Surrogate-model predictions for materials that may not exist (not first-principles results):

ML-r2SCAN+rVV10 with HSE06 band edges predicts that the CdBr₂(0001) (P6₃mc) [4H polytype]/SrS(100) (Fm3̄m) heterointerface has a conduction band discontinuity ΔEc (positive if higher in CdBr₂) of -2.3 eV.
ML-r2SCAN+rVV10 with HSE06 band edges gives the ScNbO₄(010) (P2/c)/K₂PdCl₆(110) (Fm3̄m) heterointerface a conduction band discontinuity ΔEc (positive if higher in ScNbO₄) of 3.2 eV.
ML-r2SCAN+rVV10 with HSE06 band edges gives the InF₃(101̄4) (R3̄c)/ZnGeN₂(010) (Pna2₁) heterointerface a conduction band discontinuity ΔEc (positive if higher in InF₃) of -0.3 eV.
ML-r2SCAN+rVV10 with HSE06 band edges predicts that F-43m SiC(110) on P63cm GdInO3(10-10) (remark: 4f levels left out) has a conduction band discontinuity ΔEc (positive if higher in SiC) of 0.5 eV.
ML-r2SCAN+rVV10 with HSE06 band edges gives the NaBr(110) (Fm3̄m)/As₂S₃(010) (P2₁/c) heterointerface a conduction band discontinuity ΔEc (positive if higher in NaBr) of 1.9 eV.
ML-r2SCAN+rVV10 with HSE06 band edges gives the LiBr(100) (Fm3̄m)/Sm₂O₂Se(011̄1) (P3̄m1) heterointerface, lattice match 2 (remark: 4f levels left out) a conduction band discontinuity ΔEc (positive if higher in LiBr) of 1.5 eV.
ML-r2SCAN+rVV10 with HSE06 band edges predicts that the ZnS(110) (F4̄3m)/Ar(111) (Fm3̄m) heterointerface has a conduction band discontinuity ΔEc (positive if higher in ZnS) of -2.7 eV.
ML-r2SCAN+rVV10 with HSE06 band edges gives the CaTiSiO₅(100) (P2₁/c)/YCuS₂(100) (Pnma) heterointerface, lattice match 2 a conduction band discontinuity ΔEc (positive if higher in CaTiSiO₅) of -1.1 eV.
ML-r2SCAN+rVV10 with HSE06 band edges gives the Na₂Se(111) (Fm3̄m)/CaMg₂Sb₂(0001) (P3̄m1) heterointerface a conduction band discontinuity ΔEc (positive if higher in Na₂Se) of -0.3 eV.
ML-r2SCAN+rVV10 with HSE06 band edges predicts that the SrMnO₃(100) (Pm3̄m)/Ag₄SiO₄(101) (P4₂/n) heterointerface has a conduction band discontinuity ΔEc (positive if higher in SrMnO₃) of -0.4 eV.
ML-r2SCAN+rVV10 with HSE06 band edges predicts that I41/amd ThSiO4(110) on I-42d MgSiAs2(100) has a conduction band discontinuity ΔEc (positive if higher in ThSiO₄) of 0.9 eV.
ML-r2SCAN+rVV10 with HSE06 band edges predicts that the SrNiF₆(101̄0) (R3̄m)/InP(100) (F4̄3m) heterointerface has a conduction band discontinuity ΔEc (positive if higher in SrNiF₆) of -0.6 eV.
ML-r2SCAN+rVV10 with HSE06 band edges gives Pm-3m Ca3BiN(110) on Fd-3m Ge(100), fit 4 a conduction band discontinuity ΔEc (positive if higher in Ca₃BiN) of 0.0 eV.
ML-r2SCAN+rVV10 with HSE06 band edges predicts that the KZnF₃(110) (Pm3̄m)/Ba₃V₂O₈(011̄2) (R3̄m) heterointerface has a conduction band discontinuity ΔEc (positive if higher in KZnF₃) of -0.4 eV.
ML-r2SCAN+rVV10 with HSE06 band edges gives the Si(110) (Fd3̄m)/Sb₂Te₂Se(0001) (R3̄m) heterointerface a conduction band discontinuity ΔEc (positive if higher in Si) of 0.7 eV.
ML-r2SCAN+rVV10 with HSE06 band edges predicts that the SrO₂(001) (I4/mmm)/Sb₂S₃(100) (Pnma) heterointerface has a conduction band discontinuity ΔEc (positive if higher in SrO₂) of 2.5 eV.